- La7FePt4 (#147): ML-r2SCAN meta-GGA bulk-to-shear modulus ratio 3.82
- MgPd2Cu5 (#139): ML-r2SCAN meta-GGA bulk-to-shear modulus ratio 2.80